Output of a DFT surrogate for real and hypothetical materials (not first-principles results):

We ran ML-r²SCAN + SOC on MgNbS2N in Pmc21 and found that its SOC-corrected r2SCAN band gap is 1.22 eV.

We ran ML-r²SCAN + SOC on C6H5AgSe2I in C2 and found that its SOC-corrected r2SCAN band gap is 1.69 eV.

When HfTi2Se6 in C2/m is calculated with ML-r²SCAN + SOC, the SOC-corrected r2SCAN band gap is 0.01 eV.

When TlNaMgF6 in P42nm is calculated with ML-r²SCAN + SOC, the SOC-corrected r2SCAN band gap is 4.17 eV.

When Sr2InAlO5 in Cmc21 is calculated with ML-r²SCAN + SOC, the SOC-corrected r2SCAN band gap is 3.44 eV.

We ran ML-r²SCAN + SOC on Rb2CeY2S6 in C2/m and found that its SOC-corrected r2SCAN band gap is 1.39 eV.

When ordered BaMgSn0.5Ge1.5S4 in Pmm2 is calculated with ML-r²SCAN + SOC, the SOC-corrected r2SCAN band gap is 1.54 eV.

When SrBi2S2F4 in I4/mmm is calculated with ML-r²SCAN + SOC, the SOC-corrected r2SCAN band gap is 1.55 eV.

When Li2CaCeS4 in P2/m is calculated with ML-r²SCAN + SOC, the SOC-corrected r2SCAN band gap is 1.03 eV.

When KLiSnSe2 in C2/m is calculated with ML-r²SCAN + SOC, the SOC-corrected r2SCAN band gap is 1.48 eV.

We ran ML-r²SCAN + SOC on Zn2SiO4 in P4122 and found that its SOC-corrected r2SCAN band gap is 3.37 eV.

We ran ML-r²SCAN + SOC on BaCu3NbO5 in P1 and found that its SOC-corrected r2SCAN band gap is 1.02 eV.